Predictions of a model fitted to DFT for possibly hypothetical materials (not first-principles results)

ordered Mg0.5Zn0.5Te (space group P-4m2), lithium dopant on a magnesium site by ML-r2SCAN+rVV10 with HSE06 band edges (remark: further charges may be stable) => E(0/−1) - E_VBM 0.3 eV
C-terminated tungsten carbide-structured WC (0001)–Pb (111) interface by ML-r2SCAN+rVV10 (remark: this method failed a lab check) => reversible work per unit area to separate the interface into two free surfaces 2.3 J/m^2
In2RhZr6 (space group P-62m), neutral zirconium vacancy, Zr-rich limit by ML-r2SCAN => formation energy E_f 2.4 eV
Fm-3m LiF(100) on Pm-3m SrTiO3(110) by ML-r2SCAN+rVV10 with HSE06 band edges => valence band discontinuity ΔEv (positive if higher in the film) -2.7 eV
K2GaAuO4 (space group R3) by ML-r2SCAN (remark: without LO-TO splitting) => highest optical phonon frequency at Γ 723 1/cm
6H-SiC (0001)/NiSi interface by ML-r2SCAN => interfacial energy per unit area (γ_int) 1.9 J/m^2
LiPdSn2 (space group Fm-3m) by ML-PBEsol => shear modulus G 12 GPa
Cr3SnS8 (space group R-3m) by ML-r2SCAN => enthalpy of formation -0.7 eV atom⁻¹
FePd2Zr6 (space group P-62m) by ML-r2SCAN => enthalpy of formation -0.3 eV atom⁻¹
stack with a mixed oxide of magnesium (75%) and vanadium (25%) between amorphous SiO2 and amorphous HfO2 by ML-r2SCAN (remark: a learned potential made the glass; this method failed a lab check; the HfO2 is largely crystalline) => ΔVt -0.27 V
AlGa3Ti18Zn2 (space group Amm2) by ML-r2SCAN => plasma energy ħω_p 1.7 eV
Ca2OSe (space group Pnma), interstitial hydrogen by ML-HSE06 (remark: further charges may be stable) => E(+1/0) - E_VBM 2.4 eV